Surrogate-model predictions

I4/mcm Hf₂Si(211)/P4/nmm BaHI(001) interface by estimated r²SCAN+rVV10 (remark: this method failed a lab check: work of separation) => work of separation W_sep 0.57 J/m^2
Sc(0001)/B-terminated AlB₂(0001) interface by estimated r²SCAN+rVV10 (remark: this method has passed no lab check, and failed one on pairs that react) => work of separation W_sep 5.02 J/m^2
Fm3̄m GeTe(100)/Cmce LaOS(201) interface by estimated r²SCAN+rVV10 => work of separation W_sep 0.84 J/m^2
Fm3̄m TbAs(100)/P4₂/mnm SnO₂(110) interface by estimated r²SCAN+rVV10 (remark: this method failed a lab check: work of separation) => work of separation W_sep 1.41 J/m^2
P6₃/mmc YSF(101̄0)/Fm3̄m CaSe(100) interface by estimated r²SCAN+rVV10 => work of separation W_sep 0.37 J/m^2
Pm3̄m YB₆(110)/I4₁/amd Mo₂N(001) interface by estimated r²SCAN+rVV10 => work of separation W_sep 3.14 J/m^2
R-3m Sb(01-15) on Pm-3m LiTl(100) by estimated r²SCAN+rVV10 => work of separation W_sep 1.03 J/m^2
Pm3̄m TiTc(100)/R3̄m NaRhO₂(101̄4) interface by estimated r²SCAN+rVV10 (remark: this method failed a lab check: work of separation) => work of separation W_sep 4.48 J/m^2
Pmn2₁ Te₂SO₇(110)/Pnma MgB₄(001) interface by estimated r²SCAN+rVV10 => work of separation W_sep 1.95 J/m^2
P6₃/mmc Ru(101̄0)/P4/nmm TmOI(001) interface by estimated r²SCAN+rVV10 (remark: this method failed a lab check: work of separation) => work of separation W_sep 0.81 J/m^2
C2/m TaSb₂(201̄)/Fd3̄m HfW₂(100) interface by estimated r²SCAN+rVV10 => work of separation W_sep 3.25 J/m^2
Fm3̄m La(100)/I4/mmm RbAgO(110) interface by estimated r²SCAN+rVV10 (remark: this method failed a lab check: work of separation) => work of separation W_sep 1.85 J/m^2